Every entry in this file is a machine-learned estimate of what the listed functional would return, not a calculated or measured result. Some random noise has been added.

The entry for germanium containing an extra N atom between lattice sites attached to the dopant-decorated vacancy Zn3V records the ML-HSE06 sequential binding energy (energy with which the preformed neutral cluster holds one further neutral interstitial) as 3.68 eV.
The neutral-state binding energy obtained with ML-HSE06 for the first-neighbour pair formed by one Br atom in place of a host O atom and a vacancy on the O sublattice in crystalline InGaZnO4, with Ga and Zn ordered in rows is about -0.37 eV.
Q: What is the ML-HSE06 pairing energy (isolated neutral defects minus neutral pair, positive if bound) for the 1NN complex of one P atom in place of a host As atom with one Te atom in place of a host As atom in GaAs (F-43m)? A: 0.6 eV.
Next is substitutional Sb on the Si site at an interface site in the PtGe/Si(001) stack (remark: an idealized interface), where ML-r2SCAN puts the segregation energy per atom (most stable interface position minus a position inside the semiconductor) at about -0.6 eV.
The ML-r2SCAN functional places the interface segregation energy (lowest-energy interface site minus semiconductor bulk site) for the Au/Si(110) interface with a single Pd interstitial (remark: an idealized interface) at about -1.0 eV.
[ML-HSE06] The capture energy (drop in energy on adding one neutral interstitial to the neutral cluster) for an interstitial Zn atom bound to a vacancy decorated with three Te on adjacent substitutional sites in Ge is 1.79 eV.
The pair dissociation energy (energy needed to split the neutral pair into isolated neutral defects) obtained with ML-HSE06 for a pair of adjacent defects in ZnO (P63mc) comprising the P_Zn substitutional defect and Mn substituting for Zn is -0.3 eV.
The neutral-pair binding energy for silicon with Ag at a site normally held by Si sitting right next to the Ge_Si substitutional defect, according to ML-HSE06, is 0.17 eV.
Entry for Zn on the In sublattice and one Zr atom in place of a host In atom in adjacent positions in the InP lattice: ML-HSE06 pair binding energy (neutral charge states, negative if unbound) = about 1.4 eV.
Property: separation energy per unit area (after relaxation, impurity kept on the side that minimizes the energy); system: the Ir(111)/OsB2(210) (ruthenium diboride structure) stack with 6.3 N atoms per square nanometre between the layers (remark: not checked against measurements); ML-r2SCAN value: 2.15 J/m².
We consider Ga on the Si sublattice at an interface site in the ScSb/Si(001) stack (remark: an idealized interface), for which the ML-r2SCAN interfacial dopant segregation energy is -0.95 eV.
The value we adopt for the ML-HSE06 pair binding energy (neutral charge states, negative if unbound) of the La-on-Si substitution adjacent to Al at a site normally held by Si in silicon is about 1.3 eV.
The entry for an extra Fe atom between lattice sites located at the Si(001)/amorphous La2O3 boundary (remark: an idealized interface; a learned potential made the glass) records the ML-r2SCAN minimum segregation energy (interface minus semiconductor interior, at the most favourable site) as about -0.4 eV.
Note on the Re_Ge substitutional defect paired with Ni at a site normally held by Si at nearest-neighbour distance in SiGe, ordered as zinc blende (the real alloy is random) (remark: all defects neutral): defect-defect binding energy with ML-HSE06 is 0.8 eV.
Next is one Cl atom in place of a host P atom in the first coordination shell of the Cr_i defect in GaP (remark: all defects neutral), where ML-HSE06 puts the defect-pair binding energy at 0.59 eV.
According to ML-HSE06, the defect binding energy (pair and separate parts all uncharged, positive means bound) for C at a site normally held by O and a single Au interstitial side by side in bixbyite In2O3 equals 1.2 eV.
